Machine-learning estimates, not calculations

With ML-predicted r2SCAN+rVV10, we obtain for a Co2FeSi(110)/RuAl(110) stack a work of separation of 4.54 J m⁻². With ML-predicted r2SCAN+rVV10, we obtain for Fm-3m DyH2(110) on Pnma YCrO3(100) (remark: this method failed a lab check: work of separation) a work of separation of 2.27 J m⁻². Calculations on a Ta5N6(0001)/Ni2In3(10-10) stack with ML-predicted r2SCAN+rVV10 yield a work of separation of 2.98 J m⁻². With ML-predicted r2SCAN+rVV10, we obtain for a Cs(100)/TaRu(101) stack a work of separation of 1.04 J m⁻². With ML-predicted r2SCAN+rVV10, we obtain for a PtCoO2(0001)/TlBiS2(10-14) stack (remark: this method failed a lab check: work of separation) a work of separation of 3.08 J m⁻². Calculations on an YB2(10-11)/PtF4(010) stack with ML-predicted r2SCAN+rVV10 (remark: this method failed a lab check: work of separation) yield a work of separation of 5.39 J m⁻². Calculations on a ZnF2(100)/BeO2H2(001) stack with ML-predicted r2SCAN+rVV10 yield a work of separation of 0.92 J m⁻². With ML-predicted r2SCAN+rVV10, we obtain for a SrGa4(112)/YbIn(110) stack a work of separation of 1.57 J m⁻². With ML-predicted r2SCAN+rVV10, we obtain for P-6m2 MoP(10-11) on Fm-3m BaSe(100) (remark: this method failed a lab check: work of separation) a work of separation of 0.99 J m⁻². Calculations on P4132 Mo3Al2C(110) on I-42d CuAlSe2(110) with ML-predicted r2SCAN+rVV10 (remark: this method failed a lab check: work of separation) yield a work of separation of 1.86 J m⁻². Calculations on a Ca(110)/LiBr(100) stack with ML-predicted r2SCAN+rVV10 (remark: this method failed a lab check: work of separation) yield a work of separation of 0.37 J m⁻². With ML-predicted r2SCAN+rVV10, we obtain for a TiRu(100)/TiO2(101) [P4_2/mnm] stack (remark: this method failed a lab check: work of separation) a work of separation of 3.28 J m⁻².